# Surrogate-model predictions for real and hypothetical materials

| Compound | Symmetry | System | Method | Remark | Result |
|---|---|---|---|---|---|
| ScNiB3 | Pccm | - | ML-DFT (r2SCAN) | - | bulk modulus B_0 219 GPa |
| LiFeSiAg5As | #8 | - | ML-DFT (r2SCAN) | - | bulk modulus B_0 86 GPa |
| Cu (copper) | - | isolated Sc impurity | ML-DFT (r2SCAN) | - | solution enthalpy referenced to the pure solute element 0.0 eV |
| interface of In0.0625Ga0.9375As0.5625Sb0.4375 with InxGa1−xAs (x = 0.625), pseudomorphic on InP(110) | - | - | ML-HSE06 + spin-orbit coupling | this method failed a lab check | valence band offset of In0.0625Ga0.9375As0.5625Sb0.4375 with respect to In0.625Ga0.375As 0.3 eV |
| Hf2La2Co4C | #139 | - | ML-DFT (r2SCAN) | - | shear modulus 44 GPa |
| SrGe/β-Ga2O3(001) interface | - | - | ML-r²SCAN with HSE06 band edges | this method failed a lab check | n-type barrier height -0.1 eV |
| Ho2Cr2C3 | #12 | (31-1)-oriented surface | ML-DFT (r2SCAN) | - | γ_surf 1.5 J/m² |
| MgAu10 | #12 | (101)-oriented surface | ML-DFT (r2SCAN) | - | γ_surf 0.9 J/m² |